Values estimated by a neural network (not calculations).

With ML-r2SCAN+U, we obtain for C2H9Cl2NNiO4 [P21] a bulk modulus K of 26 GPa.
With ML-HSE06 + SOC, we obtain for AlAs0.125P0.875/In0.5Al0.5P, pseudomorphic on In0.4375Al0.5625P(110) (remark: this method failed a lab check) a CBO (In0.5Al0.5P relative to AlAs0.125P0.875) of 0.3 eV.